These calculated values have been blurred a little, so none is exact.

According to approximate PBE0, the pairing energy for Ge(Zr)′′ + Nb(Zr)× -> (Ge(Zr)-Nb(Zr))′′ (> 0 is attractive) for a Ge substitutional on Zr complexed with a Nb substitutional on Zr in monoclinic zirconium dioxide equals about 0.2 eV.
For reference, the approximate DFT-r2SCAN pairing energy for B(C)× + N(C)• -> (B(C)-N(C))• (> 0 is attractive) for a B substitutional on C complexed with a N substitutional on C in 4H-silicon carbide is 0.2 eV.
Approximate DFT-HSE06 pairing energy for neutral pair from neutral constituents (> 0 is attractive) for a single vacancy complexed with a Li interstitial in diamond cubic silicon (remark: the atom fills the vacancy): about 1.43 eV.
Using approximate DFT-r2SCAN, we find that the dopant energy at the interface relative to that in bulk Si₀.₇₅Ge₀.₂₅ for the Si₀.₇₅Ge₀.₂₅/Si(001) heterojunction with Na incorporated interstitially at the interface (at a coverage of 1.69 × 10¹⁴ atoms cm⁻²) (remark: the alloy is an ordered stand-in) is 0.00 eV.
Modelling B on Si's site in 3C-SiC (F-43m) with approximate DFT-HSE06, one finds that the (0/-) defect level below the bottom of the conduction band is about 1.19 eV.
For reference, the approximate r2SCAN+rVV10 with HSE06 band edges electron barrier height for Mo(110)/Sr-terminated SrHfO₃(101) is about 2.1 eV.
At the approximate PBE0 level, the pairing energy for Si(La)′ + V(O)× -> (Si(La)-V(O))′ (> 0 is attractive) for a Si substitutional on La complexed with an O vacancy in hexagonal lanthana is about 0.5 eV.
Result for vanadium in Al at 850 K, approximate DFT-r2SCAN level, Gibbs energy of GB segregation: -0.24 eV.
For a system consisting of an Al substitutional on Ga complexed with an O vacancy in β-gallium(III) oxide, the approximate DFT-HSE06 pairing energy for neutral pair from neutral constituents (> 0 is attractive) is about 0.22 eV.
The E(d = 5.45 Å) − E(nearest pair) for q = +2 (lowest found) for a Sb substitutional complexed with a Sb substitutional in diamond cubic silicon (Fd3̄m, cubic), according to approximate DFT-r2SCAN, is -0.4 eV.
In approximate DFT-r2SCAN, the E(d = 4.22 Å) − E(nearest pair) for q = -2 (lowest found) associated with N on O's site next to N on O's site in InGaZnO4 (P2/m, an ordered alloy) is about 0.26 eV.
